About these data: all values are estimated by a machine-learned model of the named method and are neither calculated nor measured. Some random noise has been added.

The entry for the interface between In(101) and Ta-terminated TaN(0001) (tungsten carbide structure) containing Mn at an areal density of 10.5 nm^-2 (remark: not checked against measurements) records the ML-r²SCAN relaxed work of separation (cost per unit area of detaching the film, with the impurity on the more favourable face) as about 3.2 J/m^2.
Entry for an extra C atom between lattice sites trapped by the vacancy-dopant cluster BeV in Si (silicon): ML-HSE sequential binding energy (energy with which the preformed neutral cluster holds one further neutral interstitial) = 5.8 eV.
In ML-r²SCAN, the bulk-to-interface transfer energy (dopant energy at the best interface site minus that in the semiconductor) associated with Cl at an interstitial site at the Si(001) face beneath a layer of In0.8Nb0.2O1.7 (remark: an idealized interface; a learned potential made the glass) is -4.3 eV.
With the ML-HSE functional, the binding energy of the complex (neutral pair from neutral constituents, positive if bound) for a Nb_Zn-Mn_Zn pair in cubic ZnTe (No. 216) works out to 1.0 eV.
With ML-HSE, the E_bind for neutral pair from neutral constituents (positive = bound) for interstitial Nb complexed with interstitial Li in cubic scandium oxide is about 0.1 eV.
The ML-HSE prediction for the cumulative binding energy of a vacancy with one Zn and three Se on neighbouring lattice sites in Si (remark: all defects neutral) is 9.7 eV.
The ML-HSE result for the binding energy of the added interstitial of the Fe interstitial trapped by the Sb4V cluster in Si (remark: all defects neutral) is 1.3 eV.
As for interstitial H next to interstitial Li in cubic Y2O3 (Ia-3), the pairing energy for neutral pair from neutral constituents (> 0 is attractive) with ML-HSE comes out at 1.0 eV.
